Machine-learning estimates, not calculations

Task: estimate the ML-r2SCAN+rVV10 result for a film of orthorhombic YSi(010) on α-Co2Si(101).
Answer: ideal work of separation (W_sep) 3.42 J/m²

Q: What does ML-r2SCAN+rVV10 give for a film of hexagonal Ti2GaC(0001) on B2 TmTl(111)?
A: The ideal work of separation (W_sep) is 3.01 J/m².

Task: estimate the ML-r2SCAN+rVV10 result for R3m InSe(0001) on P42/nmc HfO2(101).
Answer: ideal work of separation (W_sep) 0.3 J/m²

Task: estimate the ML-r2SCAN+rVV10 result for a film of orthorhombic MgTe2O5(001) on orthorhombic Ag2O3(010).
Answer: ideal work of separation (W_sep) 1.79 J/m²

Task: estimate the ML-r2SCAN+rVV10 result for a film of cubic Ir(111) on trigonal TiSe2(0001).
Answer: ideal work of separation (W_sep) 1.35 J/m²

Task: estimate the ML-r2SCAN+rVV10 result for a film of monazite-type LaVO4(001) on monoclinic PbTi3O7(001).
Answer: ideal work of separation (W_sep) 1.25 J/m²

Q: What does ML-r2SCAN+rVV10 give for a film of CaF2-type NiSi2(111) on trirutile MgSb2O6(001) (remark: this method failed a lab check: work of separation)?
A: The ideal work of separation (W_sep) is 3.39 J/m².

Q: What does ML-r2SCAN+rVV10 give for a film of tetragonal TiSb2(101) on trigonal Ag2F(10-10)?
A: The ideal work of separation (W_sep) is 1.69 J/m².

Q: What does ML-r2SCAN+rVV10 give for a film of tetragonal Sr2Nb5O9(001) on cubic GeTe(110) (remark: this method failed a lab check: work of separation)?
A: The ideal work of separation (W_sep) is 1.07 J/m².

Task: estimate the ML-r2SCAN+rVV10 result for a film of tetragonal NbTe4(111) on TaN(10-10) [P-6m2].
Answer: ideal work of separation (W_sep) 0.5 J/m²

Task: estimate the ML-r2SCAN+rVV10 result for a film of fcc Cu(110) on hexagonal TaSi2(10-10).
Answer: ideal work of separation (W_sep) 3.34 J/m²

Task: estimate the ML-r2SCAN+rVV10 result for a film of trigonal AlPO4(0001) on rhombohedral MgTiO3(0001).
Answer: ideal work of separation (W_sep) 2.16 J/m²

Q: What does ML-r2SCAN+rVV10 give for a film of Cu3Au-type HfIr3(110) on cubic ScAuSn(110) (remark: this method failed a lab check: work of separation)?
A: The ideal work of separation (W_sep) is 4.03 J/m².

Q: What does ML-r2SCAN+rVV10 give for a film of L12 TmIn3(110) on CaF2-type NiSi2(110)?
A: The ideal work of separation (W_sep) is 1.93 J/m².

Q: What does ML-r2SCAN+rVV10 give for a film of cubic TbHg(110) on cubic NbRuSb(100) (remark: this method failed a lab check: work of separation)?
A: The ideal work of separation (W_sep) is 2.49 J/m².

Task: estimate the ML-r2SCAN+rVV10 result for a film of cubic ZnS(100) on cubic AlP(110).
Answer: ideal work of separation (W_sep) 1.3 J/m²

Q: What does ML-r2SCAN+rVV10 give for a film of cubic Ir(111) on cubic GeTe(110) (remark: this method failed a lab check: work of separation)?
A: The ideal work of separation (W_sep) is 2.5 J/m².

Q: What does ML-r2SCAN+rVV10 give for a film of rhombohedral Zr3O(0001) on monoclinic NbAs2(001)?
A: The ideal work of separation (W_sep) is 3.7 J/m².

Task: estimate the ML-r2SCAN+rVV10 result for a film of cubic ZnS(110) on chalcopyrite CuInTe2(110).
Answer: ideal work of separation (W_sep) 0.21 J/m²

Task: estimate the ML-r2SCAN+rVV10 result for a film of tetragonal MgH2(100) on hexagonal MoTe2(0001).
Answer: ideal work of separation (W_sep) 0.22 J/m²

Task: estimate the ML-r2SCAN+rVV10 result for P21/m MoTe2(001) on I41/a BaMoO4(101) (remark: this method failed a lab check: work of separation).
Answer: ideal work of separation (W_sep) 0.29 J/m²

Q: What does ML-r2SCAN+rVV10 give for Cmcm BaPd(010) on Pa-3 MgSe2(100) (remark: this method failed a lab check: work of separation)?
A: The ideal work of separation (W_sep) is 2.77 J/m².

Q: What does ML-r2SCAN+rVV10 give for Ca(111) on Ta-ended Ta2N(10−11) (ε-Fe2N structure) (remark: this method has passed no lab check, and failed one on pairs that react)?
A: The separation work is 2.52 J/m².

Task: estimate the ML-r2SCAN+rVV10 result for a film of cation-ordered rock-salt Li3NbO4(100) on orthorhombic RuP2(101).
Answer: ideal work of separation (W_sep) 0.83 J/m²

Task: estimate the ML-r2SCAN+rVV10 result for Pnma SrHfO3(101) on I-42m Cu2CdSnS4(001).
Answer: ideal work of separation (W_sep) 0.88 J/m²

Q: What does ML-r2SCAN+rVV10 give for a film of tetragonal CoGa3(001) on rhombohedral HgIn(10-14)?
A: The ideal work of separation (W_sep) is 1.93 J/m².

Task: estimate the ML-r2SCAN+rVV10 result for Ce(111) on W2C(101) (ζ-Fe2N structure) (remark: this method has passed no lab check, and failed one on pairs that react).
Answer: separation work 3.98 J/m²

Task: estimate the ML-r2SCAN+rVV10 result for a film of cubic ScSb(100) on hexagonal MoP(10-10).
Answer: ideal work of separation (W_sep) 1.2 J/m²

Q: What does ML-r2SCAN+rVV10 give for a film of fcc Cu(111) on cubic Mg2Sn(110) (remark: this method failed a lab check: work of separation)?
A: The ideal work of separation (W_sep) is 1.97 J/m².

Q: What does ML-r2SCAN+rVV10 give for a film of hexagonal MoN(10-10) on α-Tl(10-10)?
A: The ideal work of separation (W_sep) is 1.39 J/m².

Task: estimate the ML-r2SCAN+rVV10 result for a film of cubic Laves phase YNi2(100) on tetragonal Ta5Si3(211).
Answer: ideal work of separation (W_sep) 3.77 J/m²

Q: What does ML-r2SCAN+rVV10 give for Fe(110) in contact with Si-ended CoSi(111) (remark: this method has passed no lab check, and failed one on pairs that react)?
A: The separation work is 3.66 J/m².